Surrogate-model predictions

monoclinic ZrO2 [P21/c], Si on O's site next to Sr on Zr's site by ML-DFT-HSE06 → binding energy (positive if they attract) (Si_O(+1) + Sr_Zr(-2) → Si_O–Sr_Zr(-1)) 1.17 eV
ferroelectric orthorhombic HfO2, defect pair of substitutional Y on the Hf site and substitutional Ni on the Hf site by surrogate DFT-HSE06 → binding energy (positive if they attract) (Ni_Hf(-2) + Y_Hf(-1) → Ni_Hf–Y_Hf(-3)) -0.15 eV
HfSiO4 [I41/amd], Mn on Si's site next to interstitial Si by ML-predicted DFT-HSE06 (remark: shallow levels aren't counted) → transition level above valence band (+3/+1) 3.54 eV
Si2N2O [Cmc21], Lu on Si's site next to interstitial Cl by ML-estimated DFT-HSE06 (remark: shallow levels aren't counted) → transition level above valence band (0/-1) 3.02 eV
GaP, defect pair of substitutional Ti on the Ga site and substitutional Se on the P site by ML-DFT-HSE06 → binding energy (positive if they attract) (Fermi level at the valence band's top) -0.39 eV
InP, defect pair of substitutional Na on the In site and substitutional Cd on the In site by surrogate DFT-HSE06 (remark: shallow levels aren't counted) → transition level above valence band (0/-1) 0.2 eV
2H-MoS2 [P63/mmc], Mn on Mo's site next to Nb on Mo's site by ML-predicted DFT-HSE06 → binding energy (positive if they attract) (Fermi level at the valence band's top) 0.35 eV
rutile TiO2 [#136], defect pair of an interstitial Co atom and substitutional Zr on the Ti site by surrogate DFT-HSE06 → binding energy (positive if they attract) (between neutral defects) 0.05 eV
zinc-blende BAs, defect pair of substitutional W on the B site and substitutional Sn on the B site by ML-predicted DFT-HSE06 (remark: shallow levels aren't counted) → transition level above valence band (+3/+2) 0.24 eV
hexagonal La2O3 [#164], diffusion of the Re_La-Va_La complex, q = -3 by estimated DFT-r2SCAN → migration barrier 2.05 eV
rutile SnO2, defect pair of an interstitial H atom and substitutional I on the O site by ML-predicted DFT-HSE06 (remark: shallow levels aren't counted) → transition level above valence band (+4/+2) 0.09 eV
θ-Al2O3, defect pair of an interstitial vanadium atom and substitutional Li on the Al site by ML-predicted DFT-HSE06 (remark: shallow levels aren't counted) → transition level below conduction band (0/-1) 1.78 eV
zinc-blende Si0.5Ge0.5, defect pair of substitutional P on the Si site and substitutional Bi on the Ge site, chemically ordered alloy by ML-predicted DFT-HSE06 (remark: shallow levels aren't counted) → transition level above valence band (+2/+1) 0.61 eV
GaN, defect pair of an interstitial H atom and substitutional Te on the N site by surrogate DFT-HSE06 → binding energy (positive if they attract) (between neutral defects) 1.75 eV
MgO, defect pair of an interstitial Li atom and substitutional Cl on the O site by ML-estimated DFT-HSE06 → binding energy (positive if they attract) (Cl_O(+1) + Li_i(+1) + 2 e⁻ → Cl_O–Li_i(0)) -0.01 eV
β-Ga2O3 [C2/m], Cl on O's site next to Li on Ga's site by ML-predicted DFT-HSE06 (remark: shallow levels aren't counted) → transition level above valence band (+2/+1) 0.63 eV
Ni, diffusion of the S_Ni-Va_Ni complex by estimated DFT-r2SCAN → migration barrier 1.14 eV
Ge, defect pair of an interstitial Cr atom and a substitutional Mg dopant by ML-DFT-HSE06 → binding energy (positive if they attract) (between neutral defects) 2.37 eV
tetragonal SrTiO3 [I4/mcm], Hf on Ti's site next to La on Ti's site by estimated DFT-HSE06 → binding energy (positive if they attract) (Hf_Ti(0) + La_Ti(-1) → Hf_Ti–La_Ti(-1)) -0.16 eV
rutile GeO2 [#136], vanadium hopping between interstitial positions, q = +4 by ML-DFT-r2SCAN → migration barrier 0.95 eV
AlN, defect pair of substitutional P on the N site and substitutional In on the Al site by ML-predicted DFT-HSE06 → binding energy (positive if they attract) (between neutral defects) -0.05 eV
diamond cubic Si [Fd-3m], vacancy of Si next to interstitial Co by ML-DFT-HSE06 → binding energy (positive if they attract) (v_Si(0) + Co_i(+1) → v_Si–Co_i(+1)) 1.15 eV
rhombohedral AlLaO3 [#167], Mo hopping between interstitial positions, q = +2 by ML-predicted DFT-HSE06 → migration barrier 1.6 eV
bixbyite In2O3, defect pair of substitutional P on the O site and substitutional F on the O site by surrogate DFT-HSE06 → binding energy (positive if they attract) (Fermi level at mid-gap) -0.86 eV
CdTe, defect pair of an interstitial Ni atom and substitutional B on the Cd site by surrogate DFT-HSE06 → binding energy (positive if they attract) (between neutral defects) 0.2 eV
ZnO [P63mc], B migration by the interstitial mechanism, wurtzite, charge -1 by ML-DFT-r2SCAN → migration barrier 1.33 eV
β-Si3N4 [#176], C hopping between interstitial positions, q = -2 by ML-estimated DFT-HSE06 → migration barrier 1.08 eV
InGaZnO4 [P2/m], Si on In's site next to interstitial Cr, an ordered alloy by ML-predicted DFT-HSE06 → binding energy (positive if they attract) (Si_In(+1) + Cr_i(+3) → Si_In–Cr_i(+4)) -0.41 eV
HfZrO4 [Pc], Ta on Hf's site next to interstitial N, an ordered alloy by ML-estimated DFT-HSE06 → binding energy (positive if they attract) (Ta_Hf(+1) + N_i(-1) → Ta_Hf–N_i(0)) 0.45 eV
4H-SiC [#186], diffusion of the Ta_C-Va_C complex, q = +2 by surrogate DFT-HSE06 → migration barrier 4.68 eV
GaSb, Mo hopping between interstitial positions, q = +2 by surrogate DFT-r2SCAN → migration barrier 1.12 eV
α-quartz SiO2 [#154], defect pair of an interstitial K atom and substitutional I on the O site by surrogate DFT-HSE06 → binding energy (positive if they attract) (I_O(+1) + K_i(+1) → I_O–K_i(+2)) -0.82 eV